Predictions of a model fitted to DFT for possibly hypothetical materials.

crystal; space group; method; ΔEf [eV/atom]
thallium silver technetium bromide (TlAgTcBr₆); P312, trigonal; ML-r2SCAN+rVV10; -0.6